ML estimates for real and hypothetical materials (not calculations):

We ran ML-r²SCAN+rVV10 on amorphous Ni55Zr22P12Mg11 oxide (remark: a learned potential made the glass) and found that its formation energy is -2.5 eV/atom.
When amorphous As21Si7S48Se24 is calculated with an ML model of a learned potential, the density is 2.9 g/cm³.
We ran ML-DFT-r2SCAN on Mg$_2$CuNi [#67] and found that its shear modulus is 40 GPa.
We ran ML-DFT-HSE06 on a (0001)-oriented NaRbPH surface [#156] (from the bulk band edges) and found that its ionization energy is 2.5 eV.
When amorphous Si68Ta32 oxide is calculated with ML-r²SCAN with HSE06's shift (remark: a learned potential made the glass; this method failed a lab check), the predicted Tauc gap is 5.3 eV.
We ran ML-DFT-PBEsol on Er$_{3}$SnB [Pm$\bar{3}$m] (remark: 4f levels left out) and found that its predicted band gap is 0.0 eV.
When C19H16ClNO [P-1] (temperature: 300) is calculated with ML-r²SCAN+rVV10, the mean lattice thermal conductivity with one isotope of each element at 300 K by the Boltzmann equation in r2SCAN is 1.5 W/(m K).
When a neutral aluminum-site vacancy in AlMoW$_2$ [#131] (Al-rich) is calculated with ML-DFT-r2SCAN, the formation energy is 3.9 eV.
We ran ML-DFT-r2SCAN on Hf$_3$Ni on a HfO$_2$ substrate (remark: a learned potential made the glass; this method failed a lab check) and found that its effective work function is 3.5 eV.
When CrNaO$_2$F$_2$ [#11] is calculated with ML-r²SCAN+U, the formation energy is -2.4 eV/atom.
When CoRaTeO$_6$ [#5] (at 300 K) is calculated with ML-r²SCAN+U, the isotopically pure lattice thermal conductivity is 6 W/(m K).
When La$_2$K$_3$O$_4$ [#164] is calculated with ML-r²SCAN0, the predicted band gap is 0.1 eV.
When bilayer GeAs2Se6 is calculated with ML-r²SCAN+rVV10 (remark: this method failed a lab check), the work of separation is 0.28 J/m².
We ran ML-DFT-r2SCAN on a (20-21)-oriented Si$_{12}$B$_{13}$O$_{24}$N$_{13}$ surface [#174] (from the bulk band edges) and found that its ionization energy is 6.9 eV.
When the Tl(0001)–KCl(001) interface is calculated with ML-r²SCAN+rVV10 (remark: this method failed a lab check), the work of separation is 0.2 J/m².
We ran ML-DFT-HSE06 on Zn$_6$SiBi$_2$ [#225] and found that its predicted band gap is 0.0 eV.
We ran ML-r²SCAN with HSE06 band edges on zinc incorporated on the tin sublattice in ordered MgSn$_{0.5}$Si$_{0.5}$P$_2$ [#82] (remark: further charges may be stable) and found that its transition level above valence band (0/-1) is 0.5 eV.
When a (131)-oriented OsCo$_5$ surface [#65] is calculated with ML-DFT-r2SCAN, the surface energy is 2.4 J/m2.
When Ra$_7$RhNi$_6$O$_{18}$ [#148] is calculated with ML-DFT-r2SCAN, the shear modulus is 42 GPa.
When amorphous Hf84Fe16 oxide is calculated with ML-DFT-r2SCAN (remark: a learned potential made the glass), the static dielectric constant is 19.
We ran ML-r²SCAN+rVV10 with HSE06 band edges on the magnesium self-interstitial in magnesium telluride [#186] (remark: further charges may be stable) and found that its transition level above valence band (+1/0) is 2.6 eV.
When Ca2NiAg [Pnma] is calculated with ML-DFT-r2SCAN, the shear modulus is 19 GPa.
When BiSi3 on amorphous Al2O3 is calculated with ML-DFT-r2SCAN (remark: a learned potential made the glass), the unrelaxed work of separation is 0.7 J/m².
When Sb(0001) on YVO4(110) (zircon structure) is calculated with ML-r²SCAN+rVV10 with HSE06 band edges, the electron barrier is 0.4 eV.